ML estimates:

| compound | space group | functional | hole eff. mass (ab plane) [m0] |
|---|---|---|---|
| hexagonal Rb₃V₂Cl₉ | P6₃/mmc, no. 194 | ML-r2SCAN+U+rVV10 | 6.2 |